compound; symmetry; system; method; remark; ionization potential [eV]
BaN2Ge(110); C2/m; -; ML-r²SCAN+rVV10; -; 2.85
Nb3Tb8Ca4Ge4N21(110); Pnma; -; ML-DFT-r2SCAN; 4f levels left out; 3.73
ordered AgTe0.5S1.5(100); P2_1/c; -; ML-DFT-r2SCAN; -; 5.45
Mg15Te4Se11(20-1); P2_1; -; ML-r²SCAN+rVV10; -; 6.10
Cu2BaSiS4(001); I222; -; ML-r²SCAN+D4; -; 4.99
SmMgZrN3; C2/m; (20-3) surface; ML-DFT-r2SCAN; 4f levels left out; 3.65
AlSr3S4F10(0001); P31m; -; ML-r²SCAN+rVV10; -; 5.73
K2GeS6O21; P31m; (10-10) surface; ML-DFT-r2SCAN; -; 8.70
ScCaO4(10-11); R-3; -; ML-DFT-r2SCAN; -; 5.06
Mg2TlAgF6; P21; (20-1) surface; ML-DFT-r2SCAN; -; 6.15
Mg2TeBr2(0001); R-3m; -; ML-r²SCAN+rVV10; -; 5.59
Zr2LiNa3S6(131); C2/m; -; ML-DFT-r2SCAN; -; 5.64
Gd3BaO4SeI(100); C2/m; -; ML-DFT-r2SCAN; -; 5.51
Al12CaSr7O24Se2(11-20); R3m; -; ML-DFT-r2SCAN; -; 3.93
ZrHfSr2O6(001); P2_1/c; -; ML-DFT-r2SCAN; -; 4.91
ZnCa4S5(0001); P-31m; -; ML-r²SCAN+rVV10; -; 6.28
Ta2Mg2O7(001); P-1; -; ML-DFT-PBEsol; -; 7.29
SnIn4MnTeSe7(10-10); P-62m; -; ML-r²SCAN+rVV10; -; 5.25
ScO2H(013); Pnma; -; ML-r²SCAN+rVV10; -; 6.48
Al6K6Si2H6O13(010); Cc; -; ML-DFT-r2SCAN; -; 4.38
MgZn11Ti24O60; Imm2; (010) surface; ML-DFT-r2SCAN; -; 7.16
Mg2Zr2TeO12Gd2(10-3); P2_1/c; -; ML-DFT-r2SCAN; -; 6.28
TlYLaRbS4(103); Pnma; -; ML-r²SCAN+rVV10; -; 4.56
ordered K0.75Li0.25Si(22-1); P2_1/c; -; ML-DFT-r2SCAN; -; 2.59